crystal  theory  remark  effective work function of the metal on the dielectric [eV]
a-SiO₂ with a largely disordered CaHf overlayer  ML-r2SCAN  a learned potential made the glass; this method failed a lab check  3.00
a-SiO₂ with a crystalline Ta₃NbC₄ overlayer  ML-r2SCAN  a learned potential made the glass; this method failed a lab check  3.99